a-Si$_{0.67}$Ta$_{0.24}$Y$_{0.09}$O$_{1.723}$N$_{0.235}$ | ML-r2SCAN (remark: a learned potential made the glass) | energy of formation (E$_{form}$): -2.72 eV/atom
Ga-doped Cu at 700 K | ML-r2SCAN | free energy of solute segregation to grain boundaries: -0.22 eV
CoTlF$_{6}$ (No. 163) | ML-r²SCAN+U (remark: without LO-TO splitting) | ω$_{max}$(Γ): 609 cm-1
Ga$_{2}$O$_{3}$ (100) [C2/m]/MgSe$_{2}$ (100) [Pa$\bar{3}$] stack | ML-r²SCAN+rVV10 with HSE06 band edges | hole barrier from the film into the substrate: -2.34 eV
CuCdAlTe3 (Cm), Mg on Cu's site | ML-HSE06 (remark: further charges may be stable) | E(+1/0) - E$_{VBM}$: 1.51 eV
CsO (011) [Immm]/MgSb$_{2}$O$_{6}$ (001) [P4$_{2}$/mnm], lattice match 3 | ML-r²SCAN+rVV10 (remark: this method failed a lab check) | work of separation per unit area: 0.91 J/m²
monolayer h-BN on PtTe | ML-r²SCAN+rVV10 with HSE06 band edges (remark: this method failed a lab check) | Schottky barrier to the conduction band: 3.58 eV
ZnGa$_{2}$O$_{4}$ (100) [Fd$\bar{3}$m]/NdN (100) [Fm$\bar{3}$m], lattice match 2 | ML-r²SCAN+rVV10 (remark: this method failed a lab check) | work of separation per unit area: 1.99 J/m²